These calculated values have been blurred a little, so none is exact

Calculations on S at an O site next to a Li_i interstitial in monoclinic HfO2 (space group P21/c) with approximate HSE06 (remark: S_O–Li_i(+7) may not be converged; S_O–Li_i(+5) may not be converged; the host may rearrange around S_O–Li_i(+7); a level of S_O–Li_i may be missing) yield a ε(+7/+5) above the valence band maximum of 0.08 eV.